Ca2In2Ge (calcium indium germanide) in C2/m | ML-DFT-r2SCAN | maximum plasma frequency 3.89 eV
TaRuIrPt in P-4 | ML-DFT-r2SCAN | maximum plasma frequency 5.43 eV